Estimates, from a fitted model

# ML-estimated zero-frequency dielectric constant; ML-estimated enthalpy of formation ΔH_f [eV/atom]
Fe2SeO5 13.8, -1.39
Co0.94Mn0.06O 15.7, -1.32
SiHgN2 12.8, -0.42
Ba6Sr2Ce4Nb3O22 33.8, -3.40
Cs3AgMoO5 8.9, -1.74
Sr6Nb2O11 21.0, -3.18
Cd0.87Al0.13O 13.8, -1.61
La0.14Ca0.86MnO3 32.7, -2.64